{"formula": "rhombohedral Cs₂Cr₂Ni₃Se₈", "sg": "R3̄m", "xc": "ML-r2SCAN meta-GGA", "logarithmic volume derivative of the magnetic moment": 0.33}
{"formula": "monoclinic ScTi₃Ir₈", "sg": "Cm", "xc": "ML-r2SCAN meta-GGA", "logarithmic volume derivative of the magnetic moment": 4.82}